Surrogate-model predictions

Calculations on B_{Si}-Li_{i} in diamond cubic Si (No. 227) with ML-predicted HSE06 yield a binding energy (positive if they attract) (Fermi level at the valence band's top) of 0.34 eV.
Calculations on N on As's site next to interstitial Be in cubic BAs (F-43m) with ML-estimated HSE06 yield a binding energy (positive if they attract) (Fermi level at the conduction band's bottom) of 1.01 eV.
With estimated HSE06, we obtain for Cl on C's site next to O on C's site in 4H-SiC (P63mc) (remark: shallow levels aren't counted) a transition level below conduction band (+5/+3) of 2.65 eV.
With ML-estimated r2SCAN, we obtain for V_{O}-mediated Te_{O} diffusion in Al2O3 (No. 12) (θ-phase, doubly negative) a migration barrier of 4.54 eV.
With estimated HSE06, we obtain for Fe_{Ga}-La_{Ga} in monoclinic Ga2O3 (remark: shallow levels aren't counted) a transition level above valence band (+1/0) of 0.86 eV.
With surrogate r2SCAN, we obtain for V_{O}-mediated N_{O} diffusion in HfO2 (No. 14) (monoclinic, singly negative) a migration barrier of 3.04 eV.
With estimated HSE06, we obtain for As_{N}-H_{i} in wurtzite AlN (No. 186) a binding energy (positive if they attract) (As_N(+2) + H_i(+1) → As_N–H_i(+3)) of -0.54 eV.
With ML-predicted HSE06, we obtain for C_{O}-V_{Si} in low quartz (SiO2) a binding energy (positive if they attract) (C_O(+1) + v_Si(0) → C_O–v_Si(+1)) of 8.92 eV.